Estimates for ideal, clean interfaces

tetragonal In (110) on top of orthorhombic FeB (110) / ML-predicted r²SCAN+rVV10 / work of separation per unit area 1.7 J/m²